Within ML-r2SCAN with HSE06's shift, amorphous Al0.67Sr0.33O1.34 (remark: a learned potential made the glass; this method failed a lab check) is found to have an estimated E_Tauc of 5.2 eV. Within ML-r2SCAN with HSE06's shift, amorphous hafnium yttrium oxynitride (Y/(Hf+Y) = 0.38, N/(N+O) = 0.3) (remark: a learned potential made the glass; this method failed a lab check) is found to have an estimated E_Tauc of 3.6 eV.